These calculated values have been blurred a little, so none is exact.

Result for Al0.6875Ga0.3125N/Al0.5Ga0.5N on GaN(0001) (remark: this method failed a lab check: barrier for holes), approximate HSE06 + spin-orbit coupling level, valence band step from Al0.5Ga0.5N to Al0.6875Ga0.3125N: about -0.20 eV.
With exchange and correlation described by approximate PBE0, the (6+/5+) transition level above the valence band for N on O's site next to interstitial Li in monoclinic HfO2 (P21/c) (remark: N_O–Li_i(+6) may not be converged; N_O–Li_i(+5) may not be converged) is about 0.9 eV.
For the Ti5Ge3/c-BN(110) metal-semiconductor junction (remark: this method failed its lab check), the electron injection barrier expected from approximate r²SCAN with HSE06 band edges is about 3.4 eV.
Q: What is the approximate PBE0 (0/1-) acceptor level above the valence band for V(Ca)–V(Ca) in fluorite CaF2 (remark: the host may rearrange around v_Ca–v_Ca(0); the host may rearrange around v_Ca–v_Ca(-1))? A: 2.17 eV.
Modelling Sn(i) diffusion in orthorhombic Si2N2O (neutral) with approximate hybrid DFT (HSE06), one finds that the migration barrier along [0 0 1] is about 0.91 eV.
The approximate r²SCAN+rVV10 functional places the work of separation for Fd-3m LaRu2(110) on Fm-3m PbS(110) (remark: this method failed a lab check: work of separation) at 2.35 J m-2.
The complex binding energy (neutral pair from neutral constituents, positive means attraction) for H(i)–N(O) in InGaZnO4 (P2/m, ordered alloy phase), according to approximate hybrid DFT (HSE06), is about 2.25 eV.
